At the ML-r2SCAN level, AmKNaNbO5 in P4/nmm shows a heat of formation of -2.77 eV atom⁻¹.

According to ML-r2SCAN, Cs3Ge2S10Sb3 in R3 (at 300 K) has a monoisotopic lattice thermal conductivity of 0.38 W m-1 K-1.

According to ML-r2SCAN, B16HfWZr12 in R-3m has a heat of formation of -0.89 eV atom⁻¹.

At the ML-r2SCAN with HSE06 band edges level, hafnium-site ruthenium (RuHf) in Hf2N2Se in P-3m1 (remark: further charges may be stable) shows a (0/-1) thermodynamic transition level above the valence band edge of 0.64 eV.

At the ML-r2SCAN level, the Se3Ta2(10-1) surface in C2/m shows a surface energy γ of 0.19 J m⁻².

According to an ML model of the study of a defect (r2SCAN, against HSE06's band edges, with one trapped carrier's self-interaction removed), Sr on Ag's site in NaAgCl2 in R-3m (remark: further charges may be stable) has an energy of formation of the defect with the Fermi energy at the gap centre, in the growth limit that favours it of 0.98 eV.

At the ML-r2SCAN+rVV10 level, C30H34O2 in P-4m2 (temperature: 300) shows an isotopically pure average lattice thermal conductivity at 300 K (r2SCAN, BTE) of 1.82 W m-1 K-1.

According to ML-r2SCAN+rVV10, Ba2N2Te in C2/m has a rigidity modulus of 19.1 GPa.

According to ML-r2SCAN, Ba2Zn6Ge5 in P-1 has an intraband plasma frequency of 2.21 eV.

At the ML-r2SCAN level, the GeN4Si6(001) surface in P2_1 shows a surface energy γ of 1.67 J m⁻².

At the ML-r2SCAN+rVV10 with HSE06 band edges level, tetragonal Sr3Ti2O7(001) covered by trigonal Si3N4(10-10) shows a valence band discontinuity ΔE_v (positive if higher in Si3N4) of 1.00 eV.

At the ML-r2SCAN with HSE06 band edges level, P on Sm's site in RbSmP4O12 in C2/c (remark: further charges may be stable; 4f levels left out) shows a (+1/0) thermodynamic transition level above the valence band edge of 2.16 eV.